Compound, Space group, Functional, Remark, Result
Hf2Sn6Ge, C2/m, ML-r2SCAN, -, modulus of elasticity in tension 107 GPa
Sr₆Fe₄BrCl₃O₁₀, I4/mmm, ML-r2SCAN+rVV10 shifted to the HSE06 gap, -, Abbe number Vd 21.3
C₁₅H₁₃F₂SnO₄, P1̄, ML-r2SCAN+rVV10, -, energy separation between the two highest valence bands 0.195 eV
BaAuSi, P6̄m2, ML-r2SCAN, -, modulus of elasticity in tension 61 GPa
Ag₂GeSeO₂, Cmc2₁, ML-r2SCAN shifted to the HSE06 gap, -, optical constant n at 589 nm 2.52
Ni(001)/Pd-terminated delafossite-type PdCoO₂(0001) interface, -, ML-r2SCAN+rVV10, -, film–substrate separation 2.04 Å
CaBiInNd₂O₇, Cmm2, ML-r2SCAN, 4f levels left out, predicted band gap with SOC 2.73 eV
BaSO₃, P2₁/m, ML-r2SCAN, -, vibrational contribution to the free energy at 1000 K -256 meV atom⁻¹